ML estimates for known or invented materials

Task: estimate the ML-r²SCAN with HSE06's shift result for glassy Ta2O5-Y2O3 (molar ratio 55:45) (remark: a learned potential made the glass; this method failed a lab check).
Answer: refractive index at 633 nm 2.06

Q: What does ML-r²SCAN+U give for Cl6 Cu1 F6 Mn1 W2 (space group #47)?
A: The Debye temperature of the mean phonon frequency is 430 K.

Q: What does ML-r2SCAN give for Ag1 Cr1 Pd4 (space group #47)?
A: The interband ε2 (2 eV) is 21.

Task: estimate the ML-r2SCAN result for Ca5Pd2O9 (space group P321) (at 300 K).
Answer: isochoric heat capacity 2.6 MJ/(m³ K)

Q: What does ML-r2SCAN give for Co4 Pt3 (space group #139)?
A: The elastic constant (C66) is 59 GPa.

Q: What does ML-r2SCAN give for Al4 Ga2 Pt5 (space group #12)?
A: The elastic constant (C12) is 126 GPa.

Task: estimate the ML-r2SCAN result for As3 La9 O12 Sb1 Y3 (space group #164).
Answer: elastic constant (C13) 66 GPa

Q: What does ML-r2SCAN give for Cu1 S4 U1 (space group #14) (temperature: 300 K)?
A: The frequency below which heat is carried (90%) is 87 cm-1.